| crystal | space group | case | functional | result |
|---|---|---|---|---|
| CuGa3Sb2Se2 | P-4m2 | - | ML-DFT-r2SCAN | average lattice thermal conductivity κL at 300 K without isotope scattering (Boltzmann transport equation, r2SCAN) 8.9 W/(m K) |
| AlZnIn₃Sb₆ | #146 | - | ML-r2SCAN+rVV10 | average lattice thermal conductivity κL at 300 K without isotope scattering (Boltzmann transport equation, r2SCAN) 4.2 W/(m K) |
| La₃NdO₆ | #148 | 300 K | ML-DFT-r2SCAN | lattice thermal conductivity without isotope scattering 6.3 W/(m K) |
| CaMgSbF | #11 | 300 K | ML-DFT-r2SCAN | lattice thermal conductivity without isotope scattering 1.97 W/(m K) |
| BaRhSbO₆ | #149 | 300 K | ML-DFT-r2SCAN | lattice thermal conductivity without isotope scattering 4.8 W/(m K) |
| KSnCl3 | Pm-3m | at 300 K | ML-r2SCAN+rVV10 | lattice thermal conductivity without isotope scattering 0.72 W/(m K) |
| CuMnGaSe₃ | #9 | - | ML-r2SCAN+rVV10 | average lattice thermal conductivity κL at 300 K without isotope scattering (Boltzmann transport equation, r2SCAN) 4.9 W/(m K) |
| CrCoMnO₆ | #102 | 300 K | ML-r2SCAN+U | lattice thermal conductivity without isotope scattering 27.8 W/(m K) |